Q: What does an ML model of the study of adsorption in HSE06+D4 (starting from r²SCAN's structures) give for the (10-11) facet of Ag2Cu2Pt3Zr2 [P-31m]?
A: The sulfur adsorption energy E_ads at the HSE06-D4 level is -2.32 eV.